Throughout this document, values are a machine-learned model's estimates of what the named functional would produce, not calculations or measurements. Some random noise has been added.

The table lists the surrogate r2SCAN+rVV10 interfacial work of separation for a layer of Cu(001) on a substrate of MoSi₂(001) with Cl at a dose of 7.8e14 cm^-2 sandwiched between them (remark: this method has passed no lab check, and failed one on pairs that react) as 0.66 J m⁻².
[surrogate r²SCAN] The relaxed separation energy per unit area for an overlayer of Bi(0001) on MgB-terminated MgB₂(101̄4) with 1.33 ML of N at the buried interface (remark: not checked against measurements) is 0.31 J m⁻².
We consider the Ir(001)/Y₂O₃(110) boundary decorated with 13.9 atoms of Ti per square nanometre (remark: this method failed a lab check: a work of adhesion's change between two substrates), for which the surrogate r2SCAN+rVV10 relaxed separation work (lower of the values for leaving the impurity on the film or on the substrate) is 2.6 J m⁻².
Our surrogate r²SCAN estimate of the impurity-modified work of separation for TiAl(101) on tetragonal zirconia-type HfO₂(101) with 3.3e14 atoms/cm² of Cl between them (remark: not checked against measurements) is 0.18 J m⁻².
